compound, space group, theory, refractive index at long wavelengths
TiCoBa₄O₈, "Cmmm, no. 65", ML-r2SCAN+U shifted to the HSE06 gap, 2.25
B2Zn2O5, Pnma, ML-r2SCAN shifted to the HSE06 gap, 1.69
InRbCO₃, "C2/m, no. 12", ML-r2SCAN shifted to the HSE06 gap, 1.79
TiAgRbF₆, "P312, no. 149", ML-r2SCAN shifted to the HSE06 gap, 1.482